Rough figures, taken from calculations and perturbed at random.

For a vacancy of Ge next to interstitial H in diamond-cubic Ge (Fd-3m) (remark: at or just beyond a band edge in HSE06), we find the approximate r²SCAN (+1/0) charge transition level above the VBM to be -0.09 eV.
Going by approximate HSE06+SOC (Ansatz), the n-SBH change for Sb substituting for Si in plane 1 of the amorphous Ti0.50(Si,Ge)0.50 contact interface with Si0.5Ge0.5 (site 5, 4 Ti and 2 Si neighbors, wide sample 4) should be 0.0 eV.
Method: approximate r²SCAN with HSE06 band edges; property: Schottky barrier to the valence band; structure: the ScRu/Ga2AsSb(001) contact (remark: this method failed its lab check); value: about 0.3 eV.
Within approximate HSE06, the binding energy of the complex (neutral pair from neutral constituents, positive means attraction) for C on O's site next to S on O's site in α-quartz SiO2 (P3221) comes to 0.38 eV.
Note that the approximate HSE06 binding energy of the complex (Sn_In⁺¹ + O_i⁰ -> (Sn_In–O_i)⁺¹, positive means attraction) for In-site Sn neighboring an O self-interstitial in bixbyite In2O3 (Ia-3) is about 0.0 eV.
In the case of the Zn0.9375Cd0.0625S/Zn0.9375Mg0.0625S0.3125Se0.6875 heterojunction on a (001) ZnS0.9375Te0.0625 substrate, the CBO (second layer relative to the first layer) from approximate HSE06+SOC is -0.20 eV.
For tin substituted for aluminum or gallium at the interface between Al0.25Ga0.75N and the GaN(0001) substrate (at a coverage of 2.85 × 10¹⁴ atoms cm⁻²), we find the approximate r²SCAN ΔE vs. main interface site (Ga site, 3rd atomic layer of GaN) to be 0.00 eV.
We consider Mo-vacancy-assisted migration of Mo-site vanadium in bcc Mo, for which the approximate r²SCAN vacancy formation energy is 3.32 eV.
The E_mig for 3D diffusion for interstitial S (S_i) diffusion in zinc-blende CdTe (neutral charge state) (remark: The final single points moved r2SCAN's barrier by +0.14 eV, so it depends on the k-points, or on which electronic state a run finds), according to approximate r²SCAN, is 0.4 eV.
